Surrogate-model predictions

According to ML-predicted HSE06, an interstitial Be atom with the N monovacancy as its nearest neighbour in wurtzite GaN has a binding energy (positive if they attract) (v_N(+1) + Be_i(+2) → v_N–Be_i(+3)) of -0.49 eV.
At the ML-HSE06 level, a complex of Ca substituting for La and a Cu_Al substitution in rhombohedral LaAlO3 [R-3c] (remark: shallow levels aren't counted) shows a E(-2/-3) − E_VBM of 3.08 eV.